Machine-learning estimates for possibly hypothetical materials (not calculations).

ML-r²SCAN+rVV10 with HSE06 band edges predicts that rhombohedral Bi2Se3 (0001) grown on cubic Mg2Ge (111) has a VBO (film − the substrate) of -1.16 eV. an ML model of a dielectric-dependent hybrid + spin-orbit coupling gives SrZr0.25Sn0.75O3/NaTa0.5Sb0.5O3 on CaTiO3(001) (remark: this method failed a lab check) a CBO (second layer − the first layer) of -0.39 eV. ML-r2SCAN gives the (110) surface of Sr2YAuO4 [P4/mmm] an ionisation energy of 4.79 eV. ML-r²SCANh predicts that the point defect V_Te^0 in AlCdSbTe [R3m, No. 160] (Te-rich) has a ΔEf of 2.59 eV. ML-HSE06 + spin-orbit coupling gives the junction between InAs and In0.875Ga0.125P0.4375Sb0.5625 (substrate: InP(001)) (remark: this method failed a lab check) a VBO (first layer − the second layer) of -0.44 eV. ML-r²SCAN+rVV10 gives BL AgTeCl (remark: this method failed a lab check) a work of adhesion of 0.350 J m⁻². ML-r2SCAN predicts that BaYInO4 [P21/c] has a total (electronic + ionic) dielectric constant of 19.2. ML-r²SCAN+rVV10 with HSE06 band edges predicts that hexagonal Ru7B3 (0001) on hexagonal WS2 (0001) (remark: this method failed a lab check) has an electron injection barrier of 0.64 eV.